- Cs2SeS2 in Cmc21, H dopant on a S site (H_S): ML-HSE06 (remark: further charges may be stable) trap level Et − Ev (−1/0) 1.52 eV
- actinium aluminum gallium arsenide (AcAlGa4As6) in P-1, Si dopant on an Al site (Si_Al): ML-HSE06 (remark: further charges may be stable) trap level Et − Ev (−1/0) 1.26 eV
- AgTl2AlS4 in I-42m, Mg on Al's site: ML-HSE06 (remark: further charges may be stable) trap level Et − Ev (−1/0) 0.06 eV
- enargite-type copper thiophosphate, Cl dopant on a S site (Cl_S): ML-HSE06 (remark: further charges may be stable) trap level Et − Ev (−1/0) 0.95 eV
- Ca3AlP3 in Pnma, Mg on Al's site: ML-r2SCAN with HSE06 band edges (remark: further charges may be stable) trap level Et − Ev (−1/0) 0.10 eV
- sillenite Bi12GeO20, Ga dopant on a Ge site (Ga_Ge): ML-r2SCAN with HSE06 band edges (remark: further charges may be stable) trap level Et − Ev (−1/0) 0.44 eV
- barium lead oxide (BaPb2O3) in C2/c, Li dopant on a Pb site (Li_Pb): ML-r2SCAN with HSE06 band edges (remark: further charges may be stable) trap level Et − Ev (−1/0) 0.46 eV
- AgGa2SbS2 in I-4m2, S vacancy (V_S): ML-r2SCAN+rVV10 with HSE06 band edges (remark: further charges may be stable) trap level Et − Ev (−1/0) 0.63 eV
- silver indium telluride (AgInTe2) in I-42d, In-on-Te antisite defect (In_Te): ML-DD-RSH-CAM (remark: further charges may be stable) trap level Et − Ev (−1/0) 0.99 eV
- SnGe8S12 in P312, Sn vacancy (V_Sn): ML-DD-RSH-CAM (remark: further charges may be stable) trap level Et − Ev (−1/0) 0.40 eV
- BiSe2 in Imm2, Sn on Bi's site: ML-r2SCAN+rVV10 with HSE06 band edges (remark: further charges may be stable) trap level Et − Ev (−1/0) 0.23 eV
- rubidium tantalum selenide (RbTaSe3) in Pnma, Ti dopant on a Ta site (Ti_Ta): ML-r2SCAN with HSE06 band edges (remark: further charges may be stable) trap level Et − Ev (−1/0) 0.24 eV
- GaAs in P63mc, Zn on Ga's site: ML-HSE06 (remark: further charges may be stable) trap level Et − Ev (−1/0) 0.02 eV
- yttrium lithium telluride (YLiTe2) in C2221, Te interstitial (Te_i): ML-r2SCAN+rVV10 with HSE06 band edges (remark: further charges may be stable) trap level Et − Ev (−1/0) 1.44 eV
- AlZn6In2Au3Se12 in I-42m, Au on Zn's site: ML-DD-RSH-CAM (remark: further charges may be stable) trap level Et − Ev (−1/0) 0.80 eV
- calcium thulium fluoride (CaTmF5) in C2/c, Ca-on-Tm antisite defect (Ca_Tm): ML-r2SCAN with HSE06 band edges (remark: further charges may be stable; 4f levels left out) trap level Et − Ev (−1/0) 2.33 eV